Approximate values from a learned model for possibly hypothetical materials:

[ML-r2SCAN+rVV10] NaMgAs3O9 in P-1: shear modulus = 42.1 GPa
[ML-r²SCAN] Na2In2AlGe2As in P2_1: shear modulus = 28.9 GPa
[ML-r2SCAN+rVV10] Sc3FeI3 in Pm-3n: shear modulus = 29.8 GPa
[ML-r2SCAN+D4] IrC8S4F12 in P2_1/c: shear modulus = 5.4 GPa